{"formula": "Y6Pt5Pd", "sg": "Cmmm", "xc": "ML-r²SCAN", "ε_2^inter(1.5 eV)": 9.2}
{"formula": "K2Mg2Hf2O7", "sg": "P-31m", "case": "at 300 K", "xc": "ML-r²SCAN", "c-axis lattice thermal conductivity [W m⁻¹ K⁻¹]": 4.0}
{"formula": "YbPdMg4", "sg": "Pmma", "xc": "ML-r²SCAN", "reflectivity at 550 nm [%]": 71.1}
{"formula": "Co18Ni5B6", "sg": "Pca21", "xc": "ML-r²SCAN", "net spin moment [Bohr magnetons per atom]": 0.982}
{"formula": "AgScSeO", "sg": "R3m", "xc": "ML-r²SCAN", "sum of IR intensities [km/mol]": 3005}
{"formula": "Cu2BeSiTe2S2", "sg": "Fmm2", "case": "at 300 K", "xc": "ML-r²SCAN", "median mean free path of heat-carrying phonons [nm]": 91}
{"formula": "Sc2Ca2Ga", "sg": "Cmmm", "xc": "ML-r²SCAN", "reflectivity at 633 nm [%]": 57.0}
{"formula": "Sr4Al6Bi2Au33", "sg": "P63/mmc", "xc": "ML-r²SCAN", "−Re(ε)/Im(ε) at a wavelength of 633 nm": 0.82}